WGa6 (space group Fm-3m)
functional: ML-r2SCAN
Debye temperature: 350 K

CaMg16Zr3Mn4 (space group P-1)
functional: ML-r2SCAN
spin polarisation of current: 20 %